The following values are all machine-learning estimates of the named functional's results, rather than calculations or measurements. Some random noise has been added.

When an extra Ti atom between lattice sites at the interface of SiGe(001) with an overlayer of Mo2C (remark: an idealized interface) is treated with ML-r2SCAN, the dopant segregation energy (positive if the dopant prefers the semiconductor interior to every interface site) is -3.1 eV.
For a system consisting of Ni on Si(001) with an extra H atom between lattice sites at the interface (remark: an idealized interface), the ML-r2SCAN segregation energy (dopant energy at the best interface site minus that inside the semiconductor) is about -1.2 eV.
Within the ML-r2SCAN approximation, the interfacial segregation energy (energy at the preferred interface site, taking the semiconductor interior as zero) for P on a host lattice site at the buried interface of Lu3Si5-covered Ge(111) (remark: an idealized interface) takes the value -1.7 eV.
For a system consisting of one Ru atom in an interstitial position located at the Si(001)/NbB boundary (remark: an idealized interface), the ML-r2SCAN energy of segregation (dopant at the optimal interface site minus dopant in the semiconductor) is -3.22 eV.
The value we adopt for the ML-r2SCAN segregation energy (final minus initial energy as the dopant leaves the semiconductor interior for the best interface site) of interstitial Pt at the interface of amorphous HfO2 on Si(001) (remark: an idealized interface; a learned potential made the glass) is -0.3 eV.
ML-r2SCAN | one Cu atom in an interstitial position at the interface of RhSi (FeSi type) on Si(001) (remark: an idealized interface) | segregation energy (minimum dopant energy over interface sites minus its energy within the semiconductor) | about -2.0 eV
This section concerns an interface between HfC and SiGe(001) containing a single N interstitial (remark: an idealized interface), whose interfacial segregation energy in ML-r2SCAN is about -3.8 eV.
At the ML-r2SCAN level, the dopant segregation energy (best interface site relative to the semiconductor interior, negative if the interface is preferred) for interstitial Mn at the buried interface of Mo (bcc)-covered Si(111) (remark: an idealized interface) is -1.4 eV.
Going by ML-r2SCAN, the energy of segregation (dopant at the optimal interface site minus dopant in the semiconductor) for substitutional Ga on the Ge site in the interfacial region of CoSi/Ge(111) (remark: an idealized interface) should be -0.5 eV.
Next is the Li/Ge(110) heterointerface hosting substitutional B on the Ge site (remark: an idealized interface), where ML-r2SCAN puts the minimum segregation energy (interface minus semiconductor interior, at the most favourable site) at about -0.73 eV.
For an extra Ti atom between lattice sites at the interface of Si(001) with an overlayer of amorphous In0.9P0.1O1.6 (remark: an idealized interface; a learned potential made the glass), ML-r2SCAN gives the interfacial segregation energy as -2.4 eV.
In the ML-r2SCAN description of the TaIr3 (relaxed from COD 1538001)/Si(110) interface with one F atom in an interstitial position (remark: an idealized interface), the best-site segregation energy is -2.48 eV.
Property: dopant segregation energy (best interface site relative to the semiconductor interior, negative if the interface is preferred); system: one Ti atom in an interstitial position at the SiGe(001) face beneath a layer of Au (remark: an idealized interface); ML-r2SCAN value: -1.71 eV.
ML-r2SCAN segregation energy (negative when the best interface site is more stable than a site inside the semiconductor) for one Zr atom in an interstitial position at the interface of CoSi2 on SiGe(110) (remark: an idealized interface): about -2.9 eV.
For the segregation energy (minimum dopant energy over interface sites minus its energy within the semiconductor) for a single As atom replacing Si at the interface that Si(111) forms with Pb (remark: an idealized interface), the ML-r2SCAN value is -1.0 eV.
When Ni at an interstitial site at the plane of contact between HfZn2 (relaxed from COD 7221109) and Si(001) (remark: an idealized interface) is treated with ML-r2SCAN, the dopant segregation energy is about -2.03 eV.
Property: dopant segregation energy; system: Zn on the Si sublattice at an interface site in the Ba/SiGe(110) stack (remark: an idealized interface); ML-r2SCAN value: about -1.2 eV.
In ML-r2SCAN, the best-site segregation energy (interface minus semiconductor interior) associated with the In_Si substitutional defect at the interface that SiGe(110) forms with Ru2Si (remark: an idealized interface) is -1.2 eV.
